A fitted model's guesses for materials that may not exist.

Formula	Space group	Theory	Result
Ac2O2S	P-3m1	ML-DFT (r2SCAN)	mean linear thermal expansion at 300 K 9 ppm/K
YCu4Si2	P42/mnm	ML-r²SCAN, quasi-harmonic to first order	mean linear thermal expansion at 300 K by r2SCAN 13 10⁻⁶/K
Sc5Mg3N8	R-3m	ML-DFT (r2SCAN)	mean linear thermal expansion at 300 K 10 ppm/K
ScFe6Si6	Immm	ML-DFT (r2SCAN)	mean linear thermal expansion at 300 K 9 ppm/K
Ag3ScGeO5	R-3m	ML-DFT (r2SCAN)	mean linear thermal expansion at 300 K 8 ppm/K
Rh2MnAl	I4mm	ML-DFT (r2SCAN)	mean linear thermal expansion at 300 K 9 ppm/K
LaIr3Si2	P6/mmm	ML-r²SCAN, quasi-harmonic to first order	mean linear thermal expansion at 300 K by r2SCAN 8 10⁻⁶/K
Be2Ge2SbP3	C2	ML-DFT (r2SCAN)	mean linear thermal expansion at 300 K 6 ppm/K